These calculated values have been blurred a little, so none is exact

At the approximate HSE06 level, migration of the aluminum interstitial in TiO$_{2}$ [P4$_{2}$/mnm] (rutile, triply positive) shows a migration barrier along [0 0 1] of 0.45 eV.

According to approximate HSE06, migration of the magnesium interstitial in Al$_{2}$O$_{3}$ [C2/m] (θ-phase, doubly positive) has a migration barrier along [0 1 0] of 0.74 eV.

According to approximate r2SCAN, oxygen-vacancy-assisted migration of oxygen-site carbon in ZrSiO$_{4}$ [I4$_{1}$/amd] (zircon-type, doubly negative) has a migration energy (E$_{m}$) for three-dimensional transport of 3.96 eV.

At the approximate r2SCAN level, oxygen-vacancy-assisted migration of oxygen-site fluorine in ZrO$_{2}$ [P4$_{2}$/nmc] (tetragonal, triply positive) (remark: The guest and the vacancy have formal charges of one sign, so they may repel, and be kept together only by the definition) shows a ΔE$_{m}$ for migration in the (0 0 1) plane of 0.01 eV.